ML estimates for known or invented materials (not first-principles results).

Calculations on Ba2PrInTe5 (Cmc21) with ML-r2SCAN+rVV10 and HSE06 yield an electronic permittivity of 7.42.
Calculations on ordered GeTe0.5Se0.5S (Cc) with ML-DFT-HSE06 yield an electronic permittivity of 6.03.
With ML-DFT-r2SCAN, we obtain for AsPOs (Pnnm) an electronic permittivity of 17.2.
Calculations on YCs3Se3 (R-3) with ML-DFT-HSE06 yield an electronic permittivity of 3.81.
Calculations on CdSc2O4 (I-42d) with ML-DFT-r2SCAN yield an electronic permittivity of 4.48.
With ML-DFT-r2SCAN, we obtain for Li5NbO4 (Pmmn) an electronic permittivity of 4.64.
With ML-r2SCAN+U+rVV10 and HSE06, we obtain for RbAsBr3 (C2/m) an electronic permittivity of 4.37.
With ML-r2SCAN and HSE06, we obtain for BaNb2AgF12 (C2/m) an electronic permittivity of 2.37.
Calculations on FrCs2Rb5Au8 (P-43m) with ML-DFT-HSE06 yield an electronic permittivity of 5.17.
Calculations on TlAl7Cr7GeSb8O48 (C2) with ML-HSE06, on the structure from r2SCAN+U yield an electronic permittivity of 4.85.
Calculations on Li2MgGeTe4 (I-42m) with ML-r2SCAN and PBEsol+U yield an electronic permittivity of 7.11.
Calculations on Nb2O5 (P21/m) with ML-DFT-HSE06 yield an electronic permittivity of 4.57.
Calculations on BaFeAsF (P4/nmm) with ML-DFT-HSE06 yield an electronic permittivity of 8.9.
Calculations on Tm11Ga15P2O44 (P21/c) with ML-DFT-HSE06 yield an electronic permittivity of 3.71.
Calculations on ordered Zn2.5Cd2.5Se2O3 (P1) with ML-DFT-HSE06 yield an electronic permittivity of 5.38.
Calculations on ScSb5O14 (P-1) with ML-r2SCANh yield an electronic permittivity of 3.96.
With ML-DFT-HSE06, we obtain for La3NiSiS7 (P1) an electronic permittivity of 6.10.
With ML-r2SCAN and HSE06, we obtain for Pb3TeO6 (P1) an electronic permittivity of 4.96.
With ML-DFT-r2SCAN, we obtain for EuSbO4 (P21/c) an electronic permittivity of 4.52.
Calculations on Cu19O10 (P2/m) with ML-DFT-HSE06 yield an electronic permittivity of 6.12.
Calculations on Mg12Te2SeS9 (I-42m) with ML-DFT-r2SCAN yield an electronic permittivity by r2SCAN of 4.13.
Calculations on NaCuAs2Te3 (Cm) with ML-DFT-HSE06 yield an electronic permittivity of 16.1.
Calculations on Ca3Na(SO4)2(OH)6·3H2O (P63/mmc) with ML-r2SCAN+U and HSE06 yield an electronic permittivity of 2.36.
With ML-DFT-HSE06, we obtain for BaLi2SnSe2S2 (C2) an electronic permittivity of 4.73.
With ML-DFT-HSE06, we obtain for ordered AlCu3Si0.25Ge0.75S5 (P1) an electronic permittivity of 6.66.
Calculations on BaBe2O3 (I-4m2) with ML-DFT-r2SCAN yield an electronic permittivity by r2SCAN of 3.48.
With ML-DFT-HSE06, we obtain for ZnMnW2O6 (R3) an electronic permittivity of 6.35.
With ML-DFT-HSE06, we obtain for In2VO4(AsO4) (I-4m2) an electronic permittivity of 3.74.
Calculations on La3Bi5O12 (Cm) with ML-DFT-HSE06 yield an electronic permittivity of 4.73.
With ML-DFT-HSE06, we obtain for La3NbO7 (Cmcm) an electronic permittivity of 4.36.
Calculations on GaAgAuC4N5 (Pna21) with ML-DFT-HSE06 yield an electronic permittivity of 3.09.
Calculations on Rb2UPuO6 (Fm-3m) with ML-DFT-r2SCAN yield an electronic permittivity of 4.99.